According to ML-r2SCAN+rVV10, W$_2$RhS$_6$ [C2/m] has a longitudinal sound speed of 3.67 km/s.

At the ML-r²SCAN level, TiTc$_2$Al [Fm$\bar{3}$m] shows a longitudinal sound speed of 6.18 km/s.

At the ML-r²SCAN level, Ba$_5$PN$_5$ [C2/m] shows a longitudinal sound speed of 3.69 km/s.

At the ML-r²SCAN level, ordered Mg$_{0.3}$Zn$_{0.7}$ [P6$_3$/mmc] shows a longitudinal sound speed of 4.71 km/s.

At the ML-r²SCAN level, HfZrNbSiRh [P-3m1] shows a longitudinal sound speed of 5.30 km/s.

At the ML-r²SCAN level, Ca3Cd3In4O12 [P1] shows a longitudinal sound speed of 5.74 km/s.

At the ML-r2SCAN+rVV10 level, H$_{12}$C$_{12}$N$_{14}$O$_5$ [P$\bar{1}$] shows a longitudinal sound speed of 4.12 km/s.

According to ML-r²SCAN, LiLaTiO$_4$ [C2/m] has a longitudinal sound speed of 6.33 km/s.

At the ML-r²SCAN level, Ca$_2$ScAlO$_5$ [Ima2] shows a longitudinal sound speed of 8.26 km/s.

At the ML-r2SCAN+rVV10 level, SiPd$_2$Se$_4$ [R$\bar{3}$m] shows a longitudinal sound speed of 3.23 km/s.

According to ML-r²SCAN, La$_2$CaMg$_9$ [R$\bar{3}$m] has a longitudinal sound speed of 4.66 km/s.

At the ML-r²SCAN level, Zn4IrMg [P4/mmm] shows a longitudinal sound speed of 4.35 km/s.